Rough figures, taken from calculations and perturbed at random.

Here the partition energy (inside Ge less inside Si) for H as an interstitial at the interface of Ge on Si(110) (1.59×10¹⁴ per cm²) is given by approximate DFT-r2SCAN as about 0.11 eV.
Going by approximate DFT-r2SCAN, the partition energy (inside In0.5Ga0.5As less inside InP) for the C-on-As or C-on-P substitutional defect at the interface of In0.5Ga0.5As on (001) InP (1.43×10¹⁴ per cm²) should be -0.3 eV.
For a system consisting of Sc_Al, Sc_Ga or Sc_In at the In0.5Al0.5As/In0.5Ga0.5As(001) interface (1.44×10¹⁴ per cm²), the approximate DFT-r2SCAN partition energy (inside In0.5Al0.5As less inside In0.5Ga0.5As) is 0.0 eV.
Turning to Se substituting for Ge or Si at the Si0.5Ge0.5/Si(001) heterointerface (1.69×10¹⁴ per cm²) (remark: the alloy is an ordered stand-in), the approximate DFT-HSE06 partition energy (inside Si0.5Ge0.5 less inside Si) amounts to about 0.0 eV.
Note that the approximate DFT-r2SCAN partition energy (inside In0.5Al0.5As less inside InP) for Be in place of Al or In at the interface of In0.5Al0.5As on InP(001) (1.43×10¹⁴ per cm²) is about -0.2 eV.
